MgSnW2O8 (Immm) by ML-r2SCAN → high-frequency dielectric constant ε∞ (r2SCAN) 4.95
Cd2ZnTe2Se (Cmc21), Sb on Te's site by ML-r²SCAN+rVV10 with HSE06 band edges (remark: further charges may be stable) → trap level Et − Ev (0/−) 0.51 eV